ML-r2SCAN predicts that Ac$_{2}$GeO$_{5}$ in Cmc2$_{1}$, no. 36 has a mean linear thermal expansion at 300 K of 7 ppm/K.

ML-r2SCAN, quasi-harmonic to first order predicts that Ca$_{6}$CoO$_{7}$ in R-3, no. 148 has a mean linear thermal expansion at 300 K by r2SCAN of 13 10⁻⁶/K.

ML-r2SCAN, quasi-harmonic to first order predicts that NaAlC in R-3, no. 148 has a mean linear thermal expansion at 300 K by r2SCAN of 14 10⁻⁶/K.

ML-r2SCAN, quasi-harmonic to first order gives LuFeSeO$_{6}$ in P6$_{3}$22, no. 182 a mean linear thermal expansion at 300 K by r2SCAN of 6 10⁻⁶/K.

ML-r2SCAN, quasi-harmonic to first order predicts that Ga$_{4}$B$_{6}$O$_{15}$ in R3, no. 146 has a mean linear thermal expansion at 300 K by r2SCAN of 4 10⁻⁶/K.

ML-r2SCAN, quasi-harmonic to first order gives Tb6Mn8InGe10 in Ama2 a mean linear thermal expansion at 300 K by r2SCAN of 14 10⁻⁶/K.

ML-r2SCAN, quasi-harmonic to first order predicts that Rb$_{3}$InO$_{3}$ in P2$_{1}$/c, no. 14 has a mean linear thermal expansion at 300 K by r2SCAN of 21 10⁻⁶/K.

ML-r2SCAN gives Be$_{5}$Ge$_{5}$As$_{4}$P$_{3}$N$_{3}$ in Cc, no. 9 a mean linear thermal expansion at 300 K of 5 ppm/K.

ML-r2SCAN, quasi-harmonic to first order predicts that Co$_{3}$Al$_{5}$O$_{12}$ in Ia-3d, no. 230 has a mean linear thermal expansion at 300 K by r2SCAN of 8 10⁻⁶/K.

ML-r2SCAN, quasi-harmonic to first order predicts that NpCoSi$_{2}$ in P4/nmm, no. 129 has a mean linear thermal expansion at 300 K by r2SCAN of 10 10⁻⁶/K.

ML-r2SCAN, quasi-harmonic to first order gives tetragonal CaSi$_{2}$ a mean linear thermal expansion at 300 K by r2SCAN of 15 10⁻⁶/K.

ML-r2SCAN, quasi-harmonic to first order gives Mg3Ti2VN6 in P1 a mean linear thermal expansion at 300 K by r2SCAN of 9 10⁻⁶/K.

ML-r2SCAN+rVV10 predicts that CsAlSeS in P2$_{1}$/c, no. 14 has a mean linear thermal expansion at 300 K of 25 ppm/K.

ML-r2SCAN, quasi-harmonic to first order gives La6WO12 in R-3 a mean linear thermal expansion at 300 K by r2SCAN of 9 10⁻⁶/K.

ML-r2SCAN, quasi-harmonic to first order gives CsRu$_{8}$Si$_{6}$As$_{2}$ in P4/mmm, no. 123 a mean linear thermal expansion at 300 K by r2SCAN of 9 10⁻⁶/K.

ML-r2SCAN, quasi-harmonic to first order gives Cr$_{2}$InC in P6$_{3}$/mmc, no. 194 a mean linear thermal expansion at 300 K by r2SCAN of 10 10⁻⁶/K.